Formula, Symmetry, Method, Result
Sm4RuRh3Ge4, "Pm, No. 6", ML-DFT-r2SCAN, lowest-energy plasmon 15.7 eV
Rb2MgGeTe4, I-42m, ML-r2SCAN+rVV10, C44 12.9 GPa